# Neural-network predictions for materials that may not exist (not simulated directly)

- Al₂GaIr in Cmme, No. 67: ML-DFT (r2SCAN) vibrational free energy (1000 K) -344 meV/atom
- CuMgBa in Pnma, No. 62: ML-DFT (r2SCAN) vibrational free energy (1000 K) -507 meV/atom
- Co₂MnZnF₈ in C2/m, No. 12: ML-r²SCAN+U vibrational free energy (1000 K) -290 meV/atom
- Cu10S9N15O6 in I-42m: ML-DFT (r2SCAN) vibrational free energy (1000 K) -220 meV/atom
- HfC2N6H12F6 in C2/m: ML-r²SCAN+rVV10 vibrational free energy (1000 K) -10 meV/atom
- CuGa₃Zn₂B₂O₁₂ in R3̄, No. 148: ML-r²SCAN+U vibrational free energy (1000 K) -161 meV/atom
- CsNO3 in P31: ML-r²SCAN+U vibrational free energy (1000 K) -287 meV/atom
- AlLiS₂ in I4̄2d, No. 122: ML-DFT (r2SCAN) vibrational free energy (1000 K) -256 meV/atom
- GaNa₃Cl₆ in P3̄1c, No. 163: ML-r²SCAN+rVV10 vibrational free energy (1000 K) -408 meV/atom
- RuCr₂N in R3m, No. 160: ML-DFT (r2SCAN) vibrational free energy (1000 K) -252 meV/atom
- K2Ni2Ge2O7 in P-3: ML-DFT (r2SCAN) vibrational free energy (1000 K) -244 meV/atom
- CdLi₂SBr₂ in Cmc2₁, No. 36: ML-r²SCAN+rVV10 vibrational free energy (1000 K) -409 meV/atom
- Rb2LiTaCl6 in C2/m: ML-r²SCAN+U vibrational free energy (1000 K) -466 meV/atom
- OsBaTeO₆ in P3̄1c, No. 163: ML-DFT (r2SCAN) vibrational free energy (1000 K) -242 meV/atom
- CsHf6PaTe3N8 in I4/mmm: ML-DFT (r2SCAN) vibrational free energy (1000 K) -312 meV/atom
- ZrTe3 in P21/m: ML-r²SCAN+rVV10 vibrational free energy (1000 K) -486 meV/atom
- Bi₄ErClO₇ in P2₁, No. 4: ML-DFT (r2SCAN) vibrational free energy (1000 K) -332 meV/atom
- UY₂Sm₂Ge₂O₁₂ in P3m1, No. 156: ML-DFT (r2SCAN) vibrational free energy (1000 K) -231 meV/atom
- PtZrGe₃ in I4mm, No. 107: ML-DFT (r2SCAN) vibrational free energy (1000 K) -441 meV/atom
- Ca8Cu12S5O15 in Cmmm: ML-DFT (r2SCAN) vibrational free energy (1000 K) -283 meV/atom
- HfCa₃F₁₀ in Cmcm, No. 63: ML-DFT (r2SCAN) vibrational free energy (1000 K) -270 meV/atom
- Cu₅Fe₃ in Cmmm, No. 65: ML-DFT (r2SCAN) vibrational free energy (1000 K) -361 meV/atom
- HfOSe in C2/m, No. 12: ML-r²SCAN+rVV10 vibrational free energy (1000 K) -322 meV/atom
- MoTbO₄I in C2/m, No. 12: ML-DFT (r2SCAN) vibrational free energy (1000 K) -303 meV/atom